Properties predicted by machine learning for possibly hypothetical materials:

When amorphous Hf0.7In0.3O1.85 on 4H-SiC is calculated with ML-r2SCAN with hybrid band edges (remark: a learned potential made the glass; this method failed a lab check), the conduction band discontinuity (barrier for electrons) is -0.38 eV.
When Pm-3n Nb3Pt(100) on Pca21 HfO2(110), fit 2 is calculated with ML-r2SCAN+rVV10 with HSE06 band edges (remark: this method failed a lab check), the Schottky barrier Φn is 1.76 eV.
We ran ML-PBEsol+U on C12H12ClFN2O3 [P-1] and found that its optical dielectric constant is 2.93.
We ran ML-r2SCAN+rVV10 on a-Te-Ge-Ba (21 at.% Ge and 7 at.% Ba, balance Te) (remark: a learned potential made the glass) and found that its formation energy is -0.07 eV atom⁻¹.
When HfTaWO6 [P-31c] is calculated with ML-r2SCAN+U and HSE06, the optical dielectric constant is 5.34.
When Cmcm AgCuS(010) on R-3m Bi2Se3(0001) is calculated with ML-r2SCAN+rVV10 (remark: this method failed a lab check), the interface separation energy is 0.27 J/m2.
When amorphous Zr51Fe49 oxynitride with 15% N is calculated with ML-r2SCAN with HSE06's shift (remark: a learned potential made the glass; this method failed a lab check), the estimated Tauc band gap is 3.55 eV.
When a Na-site vacancy (VNa) in Na4SnO4 [P-1, no. 2] is calculated with ML-HSE06 (remark: further charges may be stable), the acceptor ionization energy (-1/0) is 1.14 eV.
When K3Li3Zn3Ge9P20 [P21/c, no. 14] is calculated with ML-r2SCAN (remark: without LO-TO splitting), the top zone-centre optical mode is 448 1/cm.
When Na2NbPN4 [I222, no. 23] is calculated with ML-r2SCAN, the modulus of rigidity is 47.2 GPa.
When CuPd(110) in contact with matlockite-structured LaOCl(001) is calculated with ML-r2SCAN+rVV10 with HSE06 band edges, the Schottky barrier Φn is 1.97 eV.
We ran ML-r2SCAN on Bi-Fe-W-Ti metallic glass (25 at.% Fe, 18 at.% W and 13 at.% Ti, balance Bi) (remark: a learned potential made the glass) and found that its density is 10.17 g/cm³.